Estimates from a network trained on simulations for materials that may not exist:

TePdAg (Pnma, no. 62) | ML-r2SCAN | interband part of Im ε(ω) at a photon energy of 0.75 eV 29.1